Approximate values from a learned model (not calculations):

[ML-r2SCAN+rVV10 with HSE06 band edges] cubic PtP2(100)/tetragonal Ca2ZnN2(001) heterojunction: VBM of PtP2 relative to Ca2ZnN2 = -0.08 eV
[ML-r2SCAN+rVV10] orthorhombic Cd2MgSe2S in Cmc2_1, (110) face, from the bulk band edges: VBM depth below vacuum = 6.37 eV
[ML-DFT (r2SCAN)] monoclinic BSb3N in C2: resistivity ρ at 300 K = 34.5 micro-ohm cm
[ML-r2SCAN+U] tetragonal Sn2SiO6 in P4_2/mnm, Si–Sn antisite pair, charge: 0: formation energy of a pair of neighbouring anti-site defects = 1.53 eV
[ML-r2SCAN with HSE06 band edges] Rh2Sb on a Si(111) substrate, with Te segregation (remark: this method failed a lab check): barrier height ΦBn = 0.40 eV
[ML-DFT (r2SCAN)] MgZnSi2As3P in Pcca: valence-band hole effective mass = 0.44 m₀
[ML-r2SCAN with HSE06 band edges] Rh on an AlN(000-1) substrate (remark: this method failed a lab check): barrier height ΦBn = 3.23 eV
[ML-r2SCAN+rVV10] amorphous aluminum indium oxide (Al0.57In0.43O1.5) (remark: a learned potential made the glass): density (d) = 4.91 g/cm3
[ML-r2SCAN+rVV10] CsRbHg2F8 in P-6, (10-12) surface: VBM depth below vacuum = 7.68 eV
[an ML model of a learned potential] amorphous SiSrON (30.9 at.% Si, 7.7 at.% Sr, 44.8 at.% O and 16.6 at.% N): mass per unit volume = 2.98 g/cm3
[ML-r2SCAN+rVV10 with HSE06 band edges] rhombohedral BiCl3 in R-3, vacancy on the Bi sublattice (remark: further charges may be stable): (+/0) donor level above the valence band = 1.48 eV
[ML-r2SCAN+rVV10] monoclinic ordered Al2In1.5Ga1.5BiSb in C2/m: plasma frequency ωp = 4.26 eV